Estimates for ideal, clean interfaces

compound; method; work of separation [J/m^2]
Ta(110) (Im-3m) on top of Hf5Ge3(10-10) (P6_3/mcm); estimated r2SCAN+rVV10; 4.64